Estimated by a model fitted to DFT

Pm-3m RuAl(111) on Fm-3m CaSe(100)
functional: ML-r2SCAN+rVV10
remark: this method failed a lab check: work of separation
work of interfacial separation: 1.48 J/m²